monoclinic MgSiO$_{3}$ (C2/c), Si-site C / ML-r2SCAN with HSE06 band edges (remark: further charges may be stable) / (0/+) donor level above the valence band 1.32 eV
RhF3 (R-3c), interstitial H / ML-r2SCAN with HSE06 band edges (remark: further charges may be stable) / (0/+) donor level above the valence band 2.20 eV
cubic ordered InAs$_{0.25}$P$_{0.75}$ (P$\bar{4}$3m), P-site Se / ML-DD-RSH-CAM (remark: further charges may be stable) / (0/+) donor level above the valence band 1.17 eV
tetragonal Bi$_{7}$Sn$_{7}$Ag$_{8}$Ba$_{28}$Sb (P4/nmm), Bi on the Sn site / ML-r2SCAN+rVV10 with HSE06 band edges (remark: further charges may be stable) / (0/+) donor level above the valence band 0.53 eV
monoclinic ordered Ga$_{0.75}$Al$_{0.25}$N (Cm), N-site O / ML-HSE06 (remark: further charges may be stable) / (0/+) donor level above the valence band 3.69 eV
Ca3AlP3 (Pnma), B on P's site / ML-r2SCAN with HSE06 band edges (remark: further charges may be stable) / (0/+) donor level above the valence band 0.23 eV
orthorhombic potassium copper sulfide KCuS (Pnma), Cu-site vanadium / ML-HSE06 (remark: further charges may be stable) / (0/+) donor level above the valence band 1.37 eV
hexagonal CaCN$_{2}$ (P6$_{3}$/mmc), native N interstitial / ML-HSE06 (remark: further charges may be stable) / (0/+) donor level above the valence band 1.35 eV
cubic lithium aluminum germanide LiAlGe (F$\bar{4}$3m), Li-site Mn / ML-r2SCAN with HSE06 band edges (remark: further charges may be stable) / (0/+) donor level above the valence band 0.25 eV
tetragonal BeCuAgSiS$_{4}$ (I$\bar{4}$), Be on the Ag site / ML-HSE06 (remark: further charges may be stable) / (0/+) donor level above the valence band 2.67 eV
spinel Rh$_{2}$ZnO$_{4}$, Rh-site vanadium / ML-HSE06 (remark: further charges may be stable) / (0/+) donor level above the valence band 0.79 eV
monoclinic magnesium vanadium oxide MgV$_{2}$O$_{6}$ (C2/m), vanadium on the Mg site / ML-DD-RSH-CAM (remark: further charges may be stable) / (0/+) donor level above the valence band 3.23 eV
hexagonal W$_{3}$Te$_{2}$S$_{4}$ (P$\bar{6}$m2), Fe in an interstitial position / ML-HSE06 (remark: further charges may be stable) / (0/+) donor level above the valence band 0.74 eV
monoclinic magnesium zinc oxide Mg$_{5}$ZnO$_{6}$ (C2/m), Zn-site Al / ML-r2SCAN with HSE06 band edges (remark: further charges may be stable) / (0/+) donor level above the valence band 5.51 eV
monoclinic calcium bismuth scandium oxide Ca$_{2}$BiScO$_{6}$ (P2$_{1}$/c), O vacancy defect / ML-DD-RSH-CAM (remark: further charges may be stable) / (0/+) donor level above the valence band 2.96 eV
monoclinic lanthanum copper selenide LaCuSe$_{2}$ (P2$_{1}$/c), Cu-site Mn / ML-HSE06 (remark: further charges may be stable) / (0/+) donor level above the valence band 1.58 eV